Properties predicted by machine learning for real and hypothetical materials.

ML-DFT (r2SCAN) run on TbHo3Sc2Ni4Ge6 (Cmcm) (remark: 4f moments left out) finished: paramagnetic Curie–Weiss temperature = 72 K
ML-r2SCAN+rVV10 run on PaF5 (C2/c) finished: net spin moment = 0.000 Bohr magnetons per atom
ML-DFT (r2SCAN) run on ScRhReGe (I-4m2) finished: color coordinate L* = 77.8
ML-DFT (r2SCAN) run on orthorhombic HfZrGa2 intermetallic (Amm2) finished: shear wave velocity = 2.98 km/s
ML-r2SCAN+rVV10 run on amorphous Hf66Zr24Sb10 oxide (remark: a learned potential made the glass) finished: average coordination number of the cations = 6.34
ML-hybrid DFT (HSE06) run on CdCr2TiO6 (R3) finished: predicted minimum direct band gap = 3.90 eV
ML-r2SCAN with HSE06 band edges run on SnPbF6 (R-3), F vacancy, in the growth that favours it most (remark: further charges may be stable) finished: defect formation energy ΔH_D,q (q = -1, E_F = E_V) = 5.07 eV
ML-DFT (r2SCAN) run on OsRu3 (P63/mmc) finished: spin polarization at E_F = 2 %
ML-r2SCANh run on rhombohedral ScGeTe3 (R-3) finished: predicted minimum direct band gap = 1.60 eV
ML-r2SCAN+rVV10 run on amorphous Si77B18H5 at 2.244 g/cm³ (remark: a learned potential made the glass) finished: mean bond length ⟨d⟩ = 2.238 Å
ML-DFT (r2SCAN) run on monoclinic Pt4ScSb (platinum scandium antimonide) (C2/m) finished: plasma frequency along the direction where it is highest = 5.83 eV
ML-DFT (r2SCAN) run on FeTeS (Pmn21) finished: maximum longitudinal piezoelectric voltage coefficient g_33* = 7 mV m/N